crystal; space group; theory; remark; result
a-Al–Y–O (38 at.% Al, 2 at.% Y and 60 at.% O); -; ML-r²SCAN+rVV10; a learned potential made the glass; mass density ρm 3.30 g/cc
In1 O12 Re3; #146; ML-r²SCANh; -; formation energy from the elements -1.71 eV/atom
Cu4 Na1 Sb2; #166; ML-DFT-r2SCAN; -; plasma energy 4.38 eV
PbSnO3/BaZrO3 on KTa0.5Nb0.5O3(001); -; an ML model of a dielectric-dependent hybrid + spin-orbit coupling; this method failed a lab check; valence band offset (PbSnO₃ relative to BaZrO₃) 0.75 eV